Q: What does ML-r2SCAN+U give for MnSiWCl4O4 in P-1?
A: The high-frequency dielectric constant is 3.21.

Q: What does ML-r²SCAN give for Fe4HgO7 in Pmn2_1?
A: The high-frequency dielectric constant is 4.98.

Task: estimate the ML-HSE result for SbAsO4 in P-1.
Answer: high-frequency dielectric constant 3.80

Task: estimate the ML-r²SCAN result for CsAlW2O8 in P-3m1.
Answer: electronic dielectric permittivity εel (r2SCAN meta-GGA) 2.75

Q: What does ML-HSE give for Sr2OS in P4/nmm?
A: The high-frequency dielectric constant is 3.89.

Q: What does ML-r²SCAN give for Ba3P3N7 in P2/c?
A: The high-frequency dielectric constant is 4.54.

Q: What does ML-r²SCAN give for Ca2Nb2In2PbF22 in I-4?
A: The electronic dielectric permittivity εel (r2SCAN meta-GGA) is 2.45.

Task: estimate the ML-r²SCAN result for cubic double perovskite NbYBa2O6.
Answer: high-frequency dielectric constant 4.42

Q: What does ML-HSE give for Cu3SbAs2S6 in P1?
A: The high-frequency dielectric constant is 9.2.

Q: What does ML-HSE give for ZnTl2B2O5 in C2/c?
A: The high-frequency dielectric constant is 3.64.

Task: estimate the ML-r2SCAN and r2SCAN+rVV10 result for DyRbS2 in R-3m.
Answer: high-frequency dielectric constant 4.51

Task: estimate the ML-HSE result for InScZnSe4 in R3m.
Answer: high-frequency dielectric constant 7.05

Task: estimate the ML-r²SCAN result for HfLuSr2Ba2HO9 in Pmc2_1.
Answer: high-frequency dielectric constant 3.78

Q: What does ML-r2SCAN and HSE06 give for YAu2S4O16 in C2/m?
A: The high-frequency dielectric constant is 3.09.

Q: What does ML-r²SCAN give for AlGeSe3 in P-31m?
A: The high-frequency dielectric constant is 7.45.

Q: What does ML-HSE give for Ho2GeO4Se in C2?
A: The high-frequency dielectric constant is 4.53.

Q: What does ML-r²SCAN give for MoTbN2O7 in C2/c?
A: The high-frequency dielectric constant is 3.48.

Q: What does ML-r2SCAN+U and HSE06 give for ZnAlBr5·2H2O in Imma?
A: The high-frequency dielectric constant is 2.91.

Q: What does ML-r2SCAN and r2SCAN+rVV10 give for ZnCd3S4 in P-43m?
A: The high-frequency dielectric constant is 5.49.

Q: What does ML-HSE give for RuNiLaSrO6 in Cm?
A: The high-frequency dielectric constant is 5.59.

Q: What does ML-r²SCAN give for UPaLi2N4 in I-4m2?
A: The electronic dielectric permittivity εel (r2SCAN meta-GGA) is 8.1.

Q: What does ML-HSE give for Be3P2O8 in C2/c?
A: The high-frequency dielectric constant is 2.51.

Q: What does ML-r²SCAN give for Cs2Ag2BaCl6 in C2/m?
A: The electronic dielectric permittivity εel (r2SCAN meta-GGA) is 2.78.

Task: estimate the ML-r²SCAN result for PbMgF4 in P21/c.
Answer: electronic dielectric permittivity εel (r2SCAN meta-GGA) 2.70